Approximate values from a learned model for known or invented materials (not simulated directly)

Compound; Space group; Theory; Remark; top zone-centre optical mode [cm⁻¹]
MoCd3H24Br4N8; #2; ML-r²SCAN+rVV10; without LO-TO splitting; 3589
ZnScInS4; Imma; ML-r²SCAN; without LO-TO splitting; 370
FeCr3Al2Mg3O12; #8; ML-r²SCAN+U; without LO-TO splitting; 732
Si3S5; #44; ML-r²SCAN; without LO-TO splitting; 631
CsNa2BaFeTi3Si4O18; P1; ML-r²SCAN+U; without LO-TO splitting; 1076
CaNpF6; Fm-3m; ML-r²SCAN; without LO-TO splitting; 557
IrZn2S4; #91; ML-r²SCAN; without LO-TO splitting; 399
ordered Ba0.8Sr0.2O; #1; ML-r²SCAN+rVV10; without LO-TO splitting; 392
PbK2Te2; #36; ML-r²SCAN+rVV10; without LO-TO splitting; 143
RbTlS5; Cm; ML-r²SCAN+rVV10; without LO-TO splitting; 512
Ta3PSe8; #8; ML-r²SCAN+U+rVV10; without LO-TO splitting; 388
Zn3MgK2H8; #15; ML-r²SCAN; without LO-TO splitting; 1763